Formula & Space group & System & Theory & Result \\
\hline
Cu3AuGa & P213 & - & ML-r2SCAN meta-GGA & DOS at the Fermi level 0.26 per eV per atom \\
In$_4$TiV$_2$ & #139 & - & ML-r2SCAN meta-GGA & bulk modulus of elasticity 89 GPa \\
Ba2Ru & P63mc & - & ML-r2SCAN+rVV10 & smallest principal Drude plasma energy ħω_p 1.9 eV \\
CaMnRu & #129 & - & ML-vdW-DF3-opt2 & mean atomic volume 20 Å3/atom \\
CrHfO$_4$ & #12 & absolute temperature 300 K & ML-r2SCAN+U & coherences' conductivity κ$_C$ as a percentage of total lattice thermal conductivity 3 \\
BaGeO$_2$ & #15 & - & ML-DD-r2SCANH with spin-orbit coupling & offset of the lowest direct gap above the band gap computed with DD-r²SCANH 0.04 eV \\
Sr4Sb2S & I4/mmm & - & ML-r2SCAN+rVV10 & m$_h$* (ab plane) 1.1 m_0 \\
CCaInSr$_2$ & #123 & - & ML-r2SCAN+rVV10 & free-carrier plasma energy without interband screening 2.6 eV \\
AsSb$_2$Sc$_3$ & #57 & - & ML-r2SCAN meta-GGA & stiffness coefficient c$_{44}$ 48 GPa \\
Cu (110)/AlInN$_2$ (010) [wurtzite (10-10)] & - & - & ML-r2SCAN+rVV10 & shortest interatomic distance across the interface 1.9 Å \\
ZrRh4Ti3 & I4/mmm & - & ML-r2SCAN meta-GGA & visible light transmittance of a 10 nm film 23 % \\
hexagonal CdSe (10$\bar{1}$0)/Cu$_2$SnS$_3$ (010) heterojunction & - & - & ML-r2SCAN+rVV10 with HSE06 band edges & conduction band offset ΔE$_c$ (positive if lower in Cu$_2$SnS$_3$) 0.1 eV \\